# Predictions of a model fitted to DFT for materials that may not exist

compound & symmetry & functional & Fermi-surface rms average of v$_{F}$ [×10⁵ m/s] \\
\hline
Er$_{2}$Mo$_{2}$C$_{3}$ & C2/m & ML-DFT (r2SCAN) & 3.69 \\
BaRh$_{3}$BAs & C222 & ML-DFT (r2SCAN) & 3.54 \\
Mg$_{4}$Ag$_{3}$Al & P4/mmm & ML-DFT (r2SCAN) & 11.5 \\
HfTaSn & Pnma & ML-DFT (r2SCAN) & 4.10 \\
Ca3Sb3Ge2 & Cmcm & ML-DFT (r2SCAN) & 5.19 \\
Cd$_{4}$SnBi & C2/m & ML-DFT (r2SCAN) & 10.3 \\
Ta$_{3}$CrGa$_{2}$C$_{2}$ & P3m1 & ML-DFT (r2SCAN) & 4.43 \\
Ba2AlSn2 & Ibam & ML-DFT (r2SCAN) & 3.30 \\
Y$_{2}$AuGa$_{7}$ & C2 & ML-DFT (r2SCAN) & 5.83 \\
Hf$_{6}$NiAl$_{2}$ & P-62m & ML-DFT (r2SCAN) & 3.70 \\
Al$_3$Rh$_2$Pa & Cmmm & ML-DFT (r2SCAN) & 4.34 \\
BaGa$_{3}$Au$_{2}$ & P6/mmm & ML-DFT (r2SCAN) & 8.3 \\
Rh4PdGa4 & I4/mmm & ML-DFT (r2SCAN) & 5.42 \\
TiGe & P4/mmm & ML-DFT (r2SCAN) & 4.62 \\
ScSnTe & I4/mmm & ML-r²SCAN+rVV10 & 7.23 \\
TaTiInGa & Pmmn & ML-DFT (r2SCAN) & 4.50 \\
Ca2Au3SNi4 & P-4m2 & ML-DFT (r2SCAN) & 3.30 \\
TaReGe & Pnma & ML-DFT (r2SCAN) & 3.16 \\
NiPdTe$_{2}$ & P-1 & ML-DFT (r2SCAN) & 4.58 \\
Hf$_{2}$WNi & P4/mmm & ML-DFT (r2SCAN) & 4.56 \\
SrAg5Pd2Se2 & P63/mmc & ML-DFT (r2SCAN) & 5.46 \\
La$_{2}$CaAu$_{4}$Bi$_{3}$ & P-4m2 & ML-DFT (r2SCAN) & 4.51 \\
Cr$_{4}$MoS$_{8}$ & P-3m1 & ML-r²SCAN+rVV10 & 1.85 \\
BaPt$_{6}$Ga$_{12}$ & R-3m & ML-DFT (r2SCAN) & 4.22 \\
Co$_{3}$Ga$_{2}$Pd & P4/mmm & ML-DFT (r2SCAN) & 3.62 \\
Ac$_{2}$InGe$_{4}$Ru$_{2}$ & C2/m & ML-DFT (r2SCAN) & 3.95 \\
Sr2Pd4Sn3Ge & P-4m2 & ML-DFT (r2SCAN) & 6.80 \\
RuZn4 & I4/m & ML-DFT (r2SCAN) & 4.88 \\
YCu$_{5}$Ge$_{2}$ & Immm & ML-DFT (r2SCAN) & 7.27 \\
Ge$_{5}$Mg & P1 & ML-DFT (r2SCAN) & 4.06 \\
Ti$_{2}$NbIr$_{18}$N$_{3}$ & R-3m & ML-DFT (r2SCAN) & 3.67 \\
As$_{2}$PdPt & P2$_{1}$2$_{1}$2$_{1}$ & ML-DFT (r2SCAN) & 5.22 \\